Estimated by a model fitted to DFT

Task: estimate the ML-predicted HSE06 result for interstitial bismuth diffusion in monoclinic HfO₂ (charge state +3).
Answer: migration barrier 2.3 eV

Task: estimate the ML-predicted HSE06 result for a barium-for-carbon substitution next to a vanadium-for-silicon substitution in 4H-SiC.
Answer: E_bind (Ba_{C}⁺¹ + vanadium_{Si}⁰ → (Ba_{C}-vanadium_{Si})⁺¹, positive = bound) 2.07 eV

Task: estimate the ML-HSE06 result for interstitial carbon diffusion in corundum Al₂O₃ (charge state 0).
Answer: migration barrier 2.56 eV

Q: What does ML-estimated HSE06 give for As on O's site next to interstitial F in bixbyite In2O3 (space group Ia-3) (remark: shallow levels aren't counted)?
A: The trap depth E_c − E_t (0/+2) is 0.74 eV.